Every entry in this file is a machine-learned estimate of what the listed functional would return, not a calculated or measured result. Some random noise has been added.

The ML-predicted r²SCAN result for the bulk-to-interface transfer energy (dopant energy at the best interface site minus that in the semiconductor) of an interstitial Ni atom in the interfacial region of LaZn₄/Si(001) (remark: an idealized interface) is -1.60 eV.
Based on ML-predicted r²SCAN, the interfacial segregation energy (energy at the preferred interface site, taking the semiconductor interior as zero) for the TaB₂/Si(111) interface with Ta at an interstitial site (remark: an idealized interface) is estimated at -2.3 eV.
With the ML-predicted r²SCAN functional, the segregation energy (best interface site versus semiconductor bulk, negative values favour pile-up) for a single Zr interstitial at the buried interface of YSn₃-covered Ge(001) (remark: an idealized interface) works out to -2.4 eV.
Note that the ML-predicted r²SCAN segregation energy (dopant energy at the best interface site minus that inside the semiconductor) for a single Li interstitial at the buried interface of LaGa₂-covered Si(110) (remark: an idealized interface) is -0.5 eV.
Going by ML-predicted r²SCAN, the segregation energy (negative when the best interface site is more stable than a site inside the semiconductor) for Te occupying one Si site where amorphous Hf₀.₆Mg₀.₄O₁.₆ meets Si(001) (remark: an idealized interface; a learned potential made the glass) should be about -0.7 eV.
Here the interface segregation energy (referenced to the dopant inside the semiconductor, negative if the best interface site attracts it) for one Nb atom in an interstitial position at the Ga (α-gallium)/Si(110) interface (remark: an idealized interface) is given by ML-predicted r²SCAN as -2.8 eV.
[ML-predicted r²SCAN] The segregation energy (negative when the best interface site is more stable than a site inside the semiconductor) for a single C interstitial at the Si(001) face beneath a layer of La₂Ni₃ (remark: an idealized interface) is -3.2 eV.
Note that the ML-predicted r²SCAN minimum segregation energy (interface minus semiconductor interior, at the most favourable site) for the Pt₂Ge (Fe2P type)/Si(001) heterointerface hosting interstitial H (remark: an idealized interface) is about -0.88 eV.
Note that the ML-predicted r²SCAN dopant segregation energy (positive if the dopant prefers the semiconductor interior to every interface site) for Cr at an interstitial site placed at the Au-on-Si(001) interface (remark: an idealized interface) is about -0.46 eV.
According to ML-predicted r²SCAN, the segregation energy (best interface site versus semiconductor bulk, negative values favour pile-up) for the Te-on-Si substitution at the buried interface of Cr (bcc)-covered SiGe(001) (remark: an idealized interface) equals about -1.8 eV.
